Machine-learning estimates, not calculations

## I41/amd HfSiO4(110) on P-31m BaSb2O6(11-20)
ML-predicted r2SCAN+rVV10 results
work of separation: 1.59 J/m²

## RbH(100) covered by TiSi₂(010) [Fddd]
ML-predicted r2SCAN+rVV10 results
remark: this method failed a lab check: work of separation
work of separation: 0.93 J/m²

## Cu₃Au(100) covered by V₂B₃(010)
ML-predicted r2SCAN+rVV10 results
work of separation: 4.1 J/m²

## Rh(111) on In2O3(11−20) (corundum structure)
ML-predicted r2SCAN+rVV10 results
remark: this method failed a lab check: a work of adhesion's change between two substrates
work of separation: 1.81 J/m²

## Cu(111) in contact with SnO2-ended BaSnO₃(001)
ML-predicted r2SCAN+rVV10 results
remark: this method failed a lab check: a work of adhesion's change between two substrates
work of separation: 1.54 J/m²

## Y(0001) on TiSi2(001) (C49 structure)
ML-predicted r2SCAN+rVV10 results
remark: this method has passed no lab check, and failed one on pairs that react
work of separation: 2.99 J/m²

## Pm-3m ScPt3(110) on P-3m1 CaI2(0001)
ML-predicted r2SCAN+rVV10 results
remark: this method failed a lab check: work of separation
work of separation: 0.7 J/m²

## Ta₂AlC(0001) covered by Ta₄AlC₃(0001)
ML-predicted r2SCAN+rVV10 results
work of separation: 6.6 J/m²

## Cmcm CrB(010) on I-42d CdSnAs2(110)
ML-predicted r2SCAN+rVV10 results
remark: this method failed a lab check: work of separation
work of separation: 2.7 J/m²

## AlN(11-20) covered by Pd₅B₂(100)
ML-predicted r2SCAN+rVV10 results
remark: this method failed a lab check: work of separation
work of separation: 2.25 J/m²

## Mg₄Ta₂O₉(0001) covered by Ir₂P(111)
ML-predicted r2SCAN+rVV10 results
remark: this method failed a lab check: work of separation
work of separation: 0.78 J/m²

## LaMg₂(100) covered by Pt(100)
ML-predicted r2SCAN+rVV10 results
work of separation: 4.48 J/m²

## Pmn21 Ag3AsS4(010) on R-3m KLaO2(0001)
ML-predicted r2SCAN+rVV10 results
work of separation: 0.32 J/m²

## MgI₂(0001) covered by Tm(0001)
ML-predicted r2SCAN+rVV10 results
remark: this method failed a lab check: work of separation
work of separation: 0.55 J/m²

## Au(111) on C-ended Ti3AlC(111) (antiperovskite structure)
ML-predicted r2SCAN+rVV10 results
remark: this method has passed no lab check, and failed one on pairs that react
work of separation: 2.55 J/m²

## Pmmn RuB2(100) on P4/mbm YB4(100)
ML-predicted r2SCAN+rVV10 results
work of separation: 2.67 J/m²